Rough figures, taken from calculations and perturbed at random.

Here the Eb for N_O (q = 0) + N_O (q = 0) -> (N_O–N_O) (q = 0) (energy cost of separating the pair) for the N_O-N_O associate in ZrSiO4 (I41/amd) is given by approximate PBE0 as about 1.5 eV.
The approximate r²SCAN result for the partitioning energy (bulk AlAs minus bulk GaAs) of Te in place of As at the interface of AlAs on GaAs(001) (1.56×10¹⁴ per cm²) is 0.0 eV.
System: silicon contacted by amorphous Ti0.50Si0.50 (wide sample 4) with the Si atom at site 6 of plane 1 (first neighbours: 4 Ti, 3 Si) replaced by P; functional: approximate r2SCAN (VASP, relaxed, k points: 3); bulk-to-site segregation energy: -1.13 eV.
System: Pt_i diffusion in zinc-blende GaAs (F-43m, neutral); functional: approximate r²SCAN; barrier to long-range migration in three dimensions: about 0.17 eV.
Modelling the Ru (11-22) GB + O interstitial (site #1) with approximate r2SCAN (Ansatz, on a learned potential's structure, mesh ang: 32), one finds that the segregation energy per point defect is about -0.37 eV.
For B in place of Ge or Si at the interface of Si0.5Ge0.5 on Si(111) (1.95×10¹⁴ per cm²) (remark: the alloy is an ordered stand-in), the approximate r²SCAN partition energy in Si0.5Ge0.5 relative to Si is about -0.27 eV.
The approximate HSE06 prediction for the acceptor ionization energy (0/−) of interstitial N next to interstitial N in monoclinic HfO2 (P21/c) is about 3.22 eV.
When Cu as an interstitial at the interface of In0.5Al0.5As on InP(001) (1.43×10¹⁴ per cm²) is treated with approximate r²SCAN, the partitioning energy (bulk In0.5Al0.5As minus bulk InP) is 0.0 eV.
Evaluating the valence band discontinuity (barrier for holes from the semiconductor into the insulator) for an a-Be2Y2O5/GaN stack (remark: a learned potential made the glass) with approximate r2SCAN with hybrid band edges gives about 1.63 eV.
For the highest transition-state energy among solute hops for vacancy-assisted diffusion of substitutional Cl on O sites in garnet Y3Al5O12 (Ia-3d, +3 charge state), the approximate r²SCAN value is 2.20 eV.
For GaSb/Zn0.0625Cd0.9375Se on GaSb(110), we find the approximate HSE06 + spin-orbit coupling VBO (first layer − the second layer) to be 1.50 eV.
